Machine-learning estimates, not calculations

We ran ML-predicted HSE06 on a defect pair of the Li interstitial and a substitutional Ta impurity at the Hf site in monoclinic hafnium oxide [P2₁/c, No. 14] and found that its binding energy (positive if they attract) (between neutral defects) is 0.82 eV.